Read every value below as a machine-learned estimate of what the stated method would give, not as a calculation or measurement. Some random noise has been added.

In the case of TiN(001) (rock salt structure) coated with Ag(001), with an amount of O equivalent to 0.20 ML at the boundary (remark: this method has passed no lab check, and failed one on pairs that react), the work of separation (relaxed separated slabs minus the joined interface, per unit area, with the impurity on its preferred side) from ML-r2SCAN+rVV10 is 1.3 J/m².
For the bulk-to-interface segregation energy of substitutional S on the Si site placed at the Ta2C-on-Si(001) interface (remark: an idealized interface), ML-r2SCAN yields -3.25 eV.
When W(110) deposited over O at 7.6 atoms per nm² on La2SiO5(-101) (X1 oxyorthosilicate structure) (remark: not checked against measurements) is treated with ML-r2SCAN, the interfacial work of separation is 0.66 J/m².
Going by ML-HSE06, the pair binding energy (energy of the isolated neutral defects minus that of the neutral pair) for a complex of Mn at a site normally held by W and an extra Li atom on the monolayer at nearest-neighbour separation in monolayer WS2 should be 1.96 eV.
Checked the ML-r2SCAN dopant segregation energy for N on the Ge sublattice located at the Ge(001)/La3Se4 boundary (remark: an idealized interface) and got about -2.4 eV.
The ML-r2SCAN+rVV10 functional places the relaxed work of adhesion for Re(0001) on β-silicon nitride-type Si3N4(0001) with Si at 0.71 monolayer coverage between them (remark: this method failed its lab check) at 3.4 J/m².
For an extra Ta atom between lattice sites located at the Si(001)/NbNi3 boundary (remark: an idealized interface), the interfacial dopant segregation energy at the ML-r2SCAN level of theory is about -2.6 eV.
For Sb substituting for Ge next to a single Ag atom replacing Si in SiGe (F-43m), we find the ML-HSE06 pair dissociation energy (energy needed to split the neutral pair into isolated neutral defects) to be 1.3 eV.
The ML-HSE06 functional places the neutral-state binding energy for the C_O substitutional defect and an extra vanadium atom between lattice sites side by side in cuprite Cu2O at 1.94 eV.
For the segregation energy (best interface site versus semiconductor bulk, negative values favour pile-up) for amorphous SiO2 on Si(001) with one Al atom in place of a host Si atom at the interface (remark: an idealized interface; a learned potential made the glass), the ML-r2SCAN value is about -1.2 eV.
Within the ML-r2SCAN approximation, the segregation energy for the Cl interstitial at the Si(001) face beneath a layer of HfNi2Si2 (relaxed from COD 1539240) (remark: an idealized interface) takes the value about -3.3 eV.
